# A fitted model's guesses for possibly hypothetical materials (not simulated directly)

At the ML-r2SCAN+rVV10 shifted to the HSE06 gap level, KAgScBr6 (C2) shows a direct absorption edge (α = 1 μm⁻¹) of 1.32 eV. According to ML-DFT (r2SCAN), CaY4AgAlBi (Fmmm) has a ρλ of 36.3 ×10⁻¹⁶ Ω m². According to ML-DFT (r2SCAN), Rb2TbMg2Sn2S9 (P-4m2) has a universal anisotropy factor A_U of 0.77. According to ML-DFT (r2SCAN), SrPtTeO6 (P312) has an electron-polaron mass m_pol of 5.4 m₀. According to ML-DFT (r2SCAN), ZrTi2Zn9 (I4/mmm) has a phonon free energy F_ph(200 K) of 6.2 meV/atom. According to ML-DFT (r2SCAN), InSn5 (Cmmm) has a universal anisotropy factor A_U of 2.70. At the ML-DFT (r2SCAN) level, KReO4 (Pnma) shows a κ_ph,min of 0.465 W m-1 K-1. According to ML-DFT (r2SCAN), CeZn2SiF12 (P-3m1) has a B/G ratio of 2.81.